Estimates, from a fitted model

For each compound: ML-estimated band gap [electron volts]; ML-estimated thermal conductivity λ [W/(m K)]; ML-estimated hardness [GPa]; ML-estimated Debye θ [K]; ML-estimated melting temperature [K]
CeInO3: 2.69 4.10 8.0 399 2195
SiSeO: 4.23 5.0 3.93 254 1021
BaB6O10: 6.12 3.88 8.7 481 1091
BaPrAgS3: 2.45 0.99 2.25 248 1534
GaFeS2O: 1.64 3.26 3.97 303 1256
Rb0.3K0.7Sn2Br5: 3.09 0.424 0.455 135 609
BeV2SnTe4: 0.27 1.70 2.31 210 1211
CdPbO3: 1.95 4.48 3.77 283 1395
Li7NbO6: 4.65 2.64 4.88 679 1519
HfS1.84Se0.16: 1.69 4.55 2.80 232 1694
Ba4LaNi3O12: 1.20 1.56 6.8 355 1665
SnS3 (P21/m): 1.91 2.72 1.96 239 911
Ag2CS2: 2.40 0.65 0.78 164 781
Ti0.05Fe1.95Se2O3: 1.68 2.44 3.61 289 1113
RbLuTe2: 2.49 1.68 1.29 172 1579
RbNbSe2S7 (Cmc21): 1.79 0.95 1.37 193 779